amorphous C66Si27H7 at 2.712 g/cm³; ML-DFT-r2SCAN (remark: a learned potential made the glass); ε(0): 15
intermetallic Y2Rh3Ga5(010) (space group Ibam); ML-RPBE; E_ads(H) from RPBE: -0.2 eV
Ni4Sb9Te4Pd8S2 (space group Cm); ML-DFT-r2SCAN; estimated Eg: 0.0 eV
Fe (110) on a monazite-structured LaPO4 (001) substrate; ML-r2SCAN+rVV10 with HSE06 band edges; Schottky barrier height for electrons: 3.0 eV
NaZn4P3 (sodium zinc phosphide) (space group P4/mmm), absolute temperature 300 K; ML-DFT-r2SCAN; κ_lat without phonon-isotope scattering: 1.9 W m-1 K-1
Ga/a-Al2O3 gate stack; ML-DFT-r2SCAN (remark: a learned potential made the glass); work of adhesion Wad for rigid separation: 0.7 J m⁻²
amorphous Al38.3La3.8O47.5N10.4; ML-r2SCAN+rVV10 (remark: a learned potential made the glass); formation energy relative to the pure elements: -2.9 eV/atom
Zr3BeB5 (space group R-3c), (10-11) surface; ML-DFT-r2SCAN; electron work function: 3.6 eV
Y10Te19 (space group P42/n), (101) surface; an ML model of the study of adsorption in HSE06+D4 (starting from r2SCAN+rVV10's structures); ΔE_ads of O (HSE06-D4): -0.2 eV
BaPt2S3 (space group P41212), F on S's site; ML-DD-RSH-CAM (remark: further charges may be stable); E(0/+) - E_VBM: 1.5 eV
amorphous CaO on 4H-SiC; ML-r2SCAN with hybrid band edges (remark: a learned potential made the glass; this method failed a lab check); conduction band offset (barrier for electrons): -0.6 eV
monolayer WSSe (Se side down) on Ni(111); ML-r2SCAN+rVV10 with HSE06 band edges (remark: this method failed a lab check); Schottky barrier height for electrons: 1.0 eV
amorphous Si25.3Na4.9Ca4.2La3.4O62.3; ML-r2SCAN+rVV10 (remark: a learned potential made the glass); formation energy relative to the pure elements: -3.1 eV/atom
K2SrIn2Sn2O9 (space group Pbca); ML-DFT-HSE06; estimated Eg: 3.4 eV
RuSb deposited on CdSe (0001); ML-DFT-r2SCAN; specific interface energy γi: 0.6 J m⁻²
PbPO3F (space group P21/c), S_F defect, under the most favorable growth conditions for the defect; ML-r2SCAN+rVV10 with HSE06 band edges (remark: further charges may be stable); defect formation energy with EF halfway between the VBM and CBM: 1.2 eV